Estimates only: a machine-learned model predicted what each named method would give, and no value below is a calculation or measurement. Some random noise has been added.

Modelling O at a site normally held by As with the Cl-on-As substitution as its nearest neighbour in zinc-blende AlAs with ML-predicted HSE06, one finds that the binding energy (neutral pair relative to its separate neutral parts, positive if bound) is about 0.9 eV.
Q: What is the ML-predicted HSE06 association energy (energy released on pairing, with all species neutral) for a complex of substitutional Pt on the In site and the S_O substitutional defect at nearest-neighbour separation in bixbyite In2O3? A: 0.8 eV.
ML-predicted HSE06 puts the pair binding energy for a single P atom replacing Zn next to Li on the Zn sublattice in ZnSe (F-43m) (remark: all defects neutral) at 2.8 eV.
The ML-predicted HSE06 number for the neutral-pair binding energy (positive when the pair is more stable than its separate neutral parts) of one Se atom in place of a host N atom next to the vanadium interstitial in Si3N4 is 0.1 eV.
